Calculated results with some random noise added

compound & space group & case & functional & remark & result \\
\hline
anatase TiO2 & I41/amd & complex of Nb at a Ti site and an Y_Ti substitution & approximate HSE06 & the host may rearrange around Nb_Ti–Y_Ti(+2) & +2/+1 level below the conduction band minimum 3.03 eV \\
α-quartz SiO2 & - & C_Si-Hf_Si pair & approximate HSE06 & C_Si–Hf_Si can rearrange into a lower defect & transition level below conduction band (+1/0) 6.41 eV \\